Machine-learning estimates, not calculations

{"formula": "m-O2Zr", "case": "(O(i)–As(O)) defect complex", "xc": "surrogate hybrid DFT (HSE06)", "remark": "shallow levels aren't counted", "transition level above valence band (+1/-1) [eV]": 3.2}
{"formula": "SiC", "sg": "P63mc", "case": "I migration by the vacancy mechanism, 4H, on C's site, paired with a vacancy of C, charge +1", "xc": "estimated hybrid DFT (HSE06)", "migration barrier [eV]": 5.1}
{"formula": "GaN", "case": "(C(i)–As(N)) defect complex", "xc": "ML-predicted hybrid DFT (HSE06)", "binding energy (positive if they attract) (As_N(0) + C_i(-1) → As_N–C_i(-1)) [eV]": 0.3}
{"formula": "α-Al2O3", "case": "complex formed by a vanadium interstitial and a Ca dopant on an Al site", "xc": "surrogate hybrid DFT (HSE06)", "remark": "shallow levels aren't counted", "transition level above valence band (-1/-2) [eV]": 7.71}
{"formula": "monoclinic HfO2", "sg": "P21/c", "case": "Na on Hf's site next to Sn on Hf's site", "xc": "ML-hybrid DFT (HSE06)", "binding energy (positive if they attract) (Na_Hf(+1) + Sn_Hf(0) → Na_Hf–Sn_Hf(+1)) [eV]": 0.17}